* Ba2HfOS3 (space group Pnma): ML-r2SCAN with spin–orbit coupling CB spin-splitting coefficient α 0.0000 eV Å
* Ba2La4CrGa9O15 (space group C2/m): ML-r2SCAN with spin–orbit coupling CB spin-splitting coefficient α 0.0000 eV Å
* GaThBi2Se6 (space group P21/c): ML-r2SCAN with spin–orbit coupling CB spin-splitting coefficient α 0.0000 eV Å
* BaAgAsTe3 (space group P2_1/m): ML-r2SCAN with spin–orbit coupling CB spin-splitting coefficient α 0.0000 eV Å
* Na7Sr7Li5NpAl7N18 (space group Cc): ML-r2SCAN with spin–orbit coupling CB spin-splitting coefficient α 0.0736 eV Å
* Cu2AlGaGe2S2 (space group P-1): ML-r2SCAN with spin–orbit coupling CB spin-splitting coefficient α 0.0001 eV Å
* C12H10BrN3O2Se (space group P-1): ML-r2SCAN with spin–orbit coupling CB spin-splitting coefficient α 0.0000 eV Å
* RaTi3Nb4O17 (space group Cmcm): ML-r2SCAN with spin–orbit coupling CB spin-splitting coefficient α 0.0000 eV Å
* Tl4Mg3F10 (space group I4/mmm): ML-r2SCAN with spin–orbit coupling CB spin-splitting coefficient α 0.0000 eV Å
* AuInMoS4 (space group P2): ML-r2SCAN with spin–orbit coupling CB spin-splitting coefficient α 0.1757 eV Å
* Ba5As3H (space group P6_3/mcm): ML-r2SCAN with spin–orbit coupling CB spin-splitting coefficient α 0.0000 eV Å
* CdBeTe2 (space group I-42d): ML-r2SCAN with spin–orbit coupling CB spin-splitting coefficient α 0.1124 eV Å
* AsO2F (space group P-31m): ML-r2SCAN with spin–orbit coupling CB spin-splitting coefficient α 0.0000 eV Å
* Cs2Tl2Si2Te3S3 (space group P-1): ML-r2SCAN with spin–orbit coupling CB spin-splitting coefficient α 0.0000 eV Å
* YSbSe3 (space group R3m): ML-r2SCAN with spin–orbit coupling CB spin-splitting coefficient α 1.2447 eV Å
* Hf2Ni2GaBi (space group I-42d): ML-r2SCAN with spin–orbit coupling CB spin-splitting coefficient α 0.2116 eV Å
* Sr3Y2Si3O12 (space group Ia-3d): ML-r2SCAN with spin–orbit coupling CB spin-splitting coefficient α 0.0000 eV Å
* Na2AcBS4 (space group I-42m): ML-r2SCAN with spin–orbit coupling CB spin-splitting coefficient α 0.0663 eV Å
* H17C25Br2N13 (space group P-1): ML-r2SCAN with spin–orbit coupling CB spin-splitting coefficient α 0.0000 eV Å
* Sr2Ga2GeO7 (space group C2/m): ML-r2SCAN with spin–orbit coupling CB spin-splitting coefficient α 0.0000 eV Å
* Sr8H2SBrN5 (space group P-3m1): ML-r2SCAN with spin–orbit coupling CB spin-splitting coefficient α 0.0000 eV Å
* CaAgBiTe3 (space group P2_1/m): ML-r2SCAN with spin–orbit coupling CB spin-splitting coefficient α 0.0000 eV Å
* K2NaSb (space group P6_3/mmc): ML-r2SCAN with spin–orbit coupling CB spin-splitting coefficient α 0.0000 eV Å
* LaCo(CN)6 (space group P6_3/mmc): ML-r2SCAN with spin–orbit coupling CB spin-splitting coefficient α 0.0000 eV Å
* Pb(HF2)2 (space group Fddd): ML-r2SCAN with spin–orbit coupling CB spin-splitting coefficient α 0.0000 eV Å
* C13F14Cl2N2Rb (space group R3m): ML-r2SCAN with spin–orbit coupling CB spin-splitting coefficient α 0.0313 eV Å
* LiSbSe2 (space group C2/c): ML-r2SCAN with spin–orbit coupling CB spin-splitting coefficient α 0.0000 eV Å
* RbNaTi2Zn3In2O11 (space group I-4): ML-r2SCAN with spin–orbit coupling CB spin-splitting coefficient α 0.0551 eV Å
* NaSeF5 (space group Pnma): ML-r2SCAN with spin–orbit coupling CB spin-splitting coefficient α 0.0000 eV Å
* LiLaO2 (space group I41/amd): ML-r2SCAN with spin–orbit coupling CB spin-splitting coefficient α 0.0000 eV Å
* C15H12Cl2O2 (space group P-1): ML-r2SCAN with spin–orbit coupling CB spin-splitting coefficient α 0.0000 eV Å
* lithium indium molybdate (space group C2/c): ML-r2SCAN with spin–orbit coupling CB spin-splitting coefficient α 0.0000 eV Å